Estimated by a model fitted to DFT

surrogate r2SCAN+rVV10 run on Fm-3m Pt(100) on Pm-3m TlBr(110) (remark: this method failed a lab check: work of separation) finished: work of separation W_sep = 1.3 J/m2
surrogate r2SCAN+rVV10 run on Pm-3n V3Ge(100) on Pm-3m RbAu(110) (remark: this method failed a lab check: work of separation) finished: work of separation W_sep = 1.3 J/m2
surrogate r2SCAN+rVV10 run on orthorhombic Cu2GeTe3 (010)/hexagonal Pt2Si3 (0001) finished: work of separation W_sep = 1.2 J/m2
surrogate r2SCAN+rVV10 run on orthorhombic ScSi (111)/tetragonal MoSi2 (001) finished: work of separation W_sep = 2.6 J/m2